Provenance: each value below was estimated by a machine-learned model emulating the named method, and none was calculated or measured. Some random noise has been added.

[ML-r2SCAN] The film-substrate work of separation (including relaxation, with the impurity remaining on the surface where it is more stable) for Nb(110) in contact with anti-CdI2-type Ta2C(0001) across an interface containing 4.2e14 atoms/cm² of F (remark: not checked against measurements) is about 3.1 J/m2.
Density functional theory with ML-HSE06 puts the interstitial detachment energy (cost of moving the added interstitial far from the cluster, all species neutral) for an interstitial Cl atom bound to the B2V complex in germanium at 4.1 eV.
The entry for a layer of Re(0001) on a substrate of ZnO(10-10) (wurtzite structure) with F at 2/3 monolayer coverage sandwiched between them (remark: not checked against measurements) records the ML-r2SCAN separation energy per unit area (after relaxation, impurity kept on the side that minimizes the energy) as 0.7 J/m2.
The neutral binding energy (referenced to the two isolated neutral defects, positive if pairing is favoured) obtained with ML-HSE06 for α-Al2O3 containing one C atom in an interstitial position and As on the O sublattice as nearest neighbours is about 2.8 eV.
Checked the ML-r2SCAN segregation energy (final minus initial energy as the dopant leaves the semiconductor interior for the best interface site) for the S_Si substitutional defect at the interface between amorphous HfO2 and Si(001) (remark: an idealized interface; a learned potential made the glass) and got -1.20 eV.
Using ML-HSE06, we find that the defect binding energy (pair and separate parts all uncharged, positive means bound) for the nearest-neighbour configuration of Cl substituting for P and Te on the P sublattice in zinc-blende GaP is -0.4 eV.
Evaluating the work of separation (relaxed, with the impurity staying on whichever surface gives the lower energy) for the Au(001)/rhombohedral MoB2-type MoB2(10-14) interface with 8.6 S atoms per square nanometre (remark: this method has passed no lab check, and failed one on pairs that react) with ML-r2SCAN+rVV10 gives 0.36 J/m2.
At the ML-HSE06 level, the pair stabilization energy (energy saved by combining two neutral defects into a neutral complex) for Ta substituting for Ge and the Cd-on-Ge substitution side by side in Ge is about 0.5 eV.
Applied to the Al interstitial at the interface of SiGe(001) with an overlayer of amorphous SrO (remark: an idealized interface; a learned potential made the glass), ML-r2SCAN gives the segregation energy (dopant energy at the best interface site minus that inside the semiconductor) as -3.6 eV.
The ML-HSE06 prediction for the association energy (energy released on pairing, with all species neutral) of Cl on the O sublattice immediately neighbouring one Sb atom in place of a host O atom in anatase TiO2 is 2.1 eV.
The ML-HSE06 prediction for the neutral complex binding energy of the As_B substitutional defect directly beside a single Fe interstitial in cubic BN is 1.1 eV.
Evaluating the segregation energy per dopant atom for Ge at a site normally held by Si at the interface of WGe2 on Si(110) (remark: an idealized interface) with ML-r2SCAN gives -0.1 eV.
The relaxed work of adhesion that ML-r2SCAN assigns to a layer of Zn(0001) on a substrate of β-NaFeO2-type LiGaO2(100) with C at 4.2 atoms per nm² sandwiched between them (remark: not checked against measurements) is about 0.8 J/m².
